Values estimated by a neural network for real and hypothetical materials (not calculations):

Compound & Functional & Remark & Result \\
\hline
yttrium monosilicide on an InGaAs$_{2}$ (110) substrate & ML-r2SCAN & - & interfacial energy per unit area (γ$_{int}$) -0.47 J/m² \\
ML gallium selenide/palladium ditelluride interface & ML-r2SCAN+rVV10 with HSE06 band edges & this method failed a lab check & n-SBH 1.32 eV \\
P21/c Sr2B2O5(100) on P2/c MgWO4(010) & ML-r2SCAN+rVV10 & this method failed a lab check & work of separation (WoS) 0.89 J/m² \\
amorphous Mg-Ti-Ta (27 at.% Ti and 17 at.% Ta, balance Mg) & ML-r2SCAN & a learned potential made the glass & formation energy E$_{f}$ 0.20 eV atom⁻¹ \\